Ir4Si3Y2Zn (P-4m2) by ML-DFT-r2SCAN → shear modulus 50 GPa
B12Hf3TaTh6V2 (P-3) by ML-DFT-r2SCAN → shear modulus 89 GPa
Ca8Y3Sb3 (C2) by ML-r²SCAN+rVV10 → shear modulus 20.6 GPa
N2Ti3 (R-3c) by ML-r²SCAN+rVV10 → shear modulus 148 GPa
B2CN3NdTh (R32) by ML-DFT-r2SCAN → shear modulus 78 GPa
Ba3Co3NaNd3Si29 (Cm) by ML-DFT-r2SCAN → shear modulus 58 GPa
Ba2O5Te2 (P-1) by ML-r²SCAN+rVV10 → shear modulus 16.4 GPa
CrIn6Mg7Pd15Ru5 (P4/mmm) by ML-DFT-r2SCAN → shear modulus 57 GPa
Zr2B15SbSe20 (P2) by ML-r²SCAN+rVV10 → shear modulus 24.4 GPa
C24H20I8N2 (P-1) by ML-r²SCAN+rVV10 → shear modulus 4.76 GPa
Ta2Ga4B3Rh18 (Fm-3m) by ML-DFT-r2SCAN → shear modulus 114 GPa
Au3IrSn2Zr5 (C2/m) by ML-DFT-r2SCAN → shear modulus 51 GPa